Compound & Symmetry & Functional & Remark & Result \\
\hline
Zn0.6875Cd0.3125Se/CdS0.4375Se0.5625 on GaAs(001) & - & ML-HSE06 + SOC & this method failed a lab check & conduction band offset (CdS$_{0.4375}$Se$_{0.5625}$ relative to Zn$_{0.6875}$Cd$_{0.3125}$Se) -0.50 eV \\
CdV2O6 & C2/m & ML-r2SCAN & - & effective mass of holes 2.15 m_e \\
AlPd$_9$Bi$_2$ & P4/mmm & ML-r2SCAN & - & free-carrier plasma frequency 2.70 eV \\
Lu$_2$SnS$_5$ & Pmma & ML-r2SCAN & - & mean κ$_{lat}$ at 300 K with no phonon–isotope scattering (r2SCAN phonon BTE) 4.9 W/(m·K) \\